Compound; Space group; Functional; Bare conduction-electron plasma energy Ep [eV]
RuAg8Ni10Co3; P-1, #2; ML-r2SCAN meta-GGA; 4.7
Sr2La2ZnGe3Pt3F; P-1, #2; ML-r2SCAN meta-GGA; 2.9
Bi4PdLa2; I4/mmm, #139; ML-r²SCAN+rVV10; 4.5
SrAu2La2; C2/c; ML-r2SCAN meta-GGA; 2.2